Calculated results with some random noise added

With approximate HSE06, we obtain for the Ta_Hf-H_i complex in polar orthorhombic HfO2 (remark: some electrons of Ta_Hf–H_i(-5) may be the host's own; some electrons of Ta_Hf(-4) may be the host's own) a stabilization energy of the pair in Ta_Hf(-4) + H_i(-1) → Ta_Hf–H_i(-5) of 0.53 eV.

With approximate HSE06, we obtain for substitutional Sb on the Si site adjacent to the V_Ge defect in SiGe, ordered as zinc blende (the real alloy is random) (remark: Sb_Si–v_Ge(0) can rearrange into a lower defect; Sb_Si–v_Ge can rearrange into a lower defect; v_Ge(-1) can rearrange into a lower defect) an association energy for Sb_Si(+1) + v_Ge(-1) → Sb_Si–v_Ge(0) of 1.47 eV.

With approximate HSE06, we obtain for a N_i interstitial beside Bi in place of one Si atom in diamond cubic Si in Fd-3m a binding energy for Bi_Si(+1) + N_i(0) → Bi_Si–N_i(+1) of 0.38 eV.

Calculations on P at a site normally held by N and a single Ga interstitial side by side in wurtzite GaN with approximate HSE06 yield a thermodynamic +3/+1 level above the valence band of 2.33 eV.

With approximate HSE06, we obtain for a C_O substitution paired with In at a Ga site in monoclinic Ga2O3 a binding energy (positive if they attract) (C_O(-2) + In_Ga(0) → C_O–In_Ga(-2)) of 0.05 eV.

With approximate r2SCAN, we obtain for the Ar interstitial carrying total charge 0 in 4H-SiC (remark: At the highest saddle the closed shell isn't the lowest electronic state) a long-range migration barrier (within the (0 0 1) plane) of 2.18 eV.

Calculations on Mn migration by the interstitial mechanism in TiO2 in P42/mnm (rutile, charge +3, unpaired electrons: 4) with approximate r2SCAN yield a diffusion barrier (along [0 0 1]) of 1.1 eV.

Calculations on the Mn_Nb-V_Nb pair in Nb (bcc) with approximate r2SCAN yield a hopping barrier for long-range diffusion (in all three dimensions) of 0.99 eV.

With approximate HSE06, we obtain for Cl on Te's site next to a vacancy of Cd in sphalerite-type CdTe a binding energy (positive if they attract) (Cl_Te(+1) + v_Cd(-2) → Cl_Te–v_Cd(-1)) of 1.03 eV.

With approximate HSE06, we obtain for Mg on Al's site next to Zr on Al's site in alpha-Al2O3 in R-3c an equilibrium binding energy at the valence band's top of 0.15 eV.

With approximate HSE06, we obtain for Sr substituting for Hf directly beside substitutional Ta on the Hf site in Hf0.5Zr0.5O2 in hafnia's polar orthorhombic form, with Hf and Zr in alternate (001) planes (remark: some electrons of Sr_Hf–Ta_Hf(-5) may be the host's own; Sr_Hf–Ta_Hf(-5) may not be converged; Sr_Hf–Ta_Hf(-6) can rearrange into a lower defect; some electrons of Sr_Hf–Ta_Hf(-6) may be the host's own; Sr_Hf–Ta_Hf(-6) may not be converged) a -5/-6 level, VBM-referenced of 5.25 eV.

Calculations on a missing Ga atom beside substitutional Zn on the Ga sublattice in InGaZnO4 in P2/m (an ordered alloy) with approximate HSE06 (remark: Zn_Ga–v_Ga(-4) may not be converged; v_Ga can rearrange into a lower defect) yield a complex binding energy for total charge -4 of -0.98 eV.

Calculations on the Al_Y-Hf_Y pair in bixbyite Y2O3 with approximate HSE06 yield a pair binding energy at total charge +2 of -0.12 eV.

Calculations on the Al_Ti-V_O complex in tetragonal SrTiO3 with approximate HSE06 (remark: sensitive to the host's soft mode; the perfect host can distort, which the reference lacks) yield a binding energy (positive if they attract) (Al_Ti(0) + v_O(+2) → Al_Ti–v_O(+2)) of 0.33 eV.

With approximate HSE06, we obtain for a vacant O site immediately neighbouring substitutional Ge on the La site in hexagonal La2O3 in P-3m1 a neutral binding energy of 1.89 eV.

Calculations on titanium migration by the interstitial mechanism in MgO in Fm-3m (rock-salt, charge +4) with approximate r2SCAN (remark: In r2SCAN another form that isn't compact lies up to 0.3 eV below the one that the barrier counts from) yield an activation energy for migration (in all three dimensions) of 2.7 eV.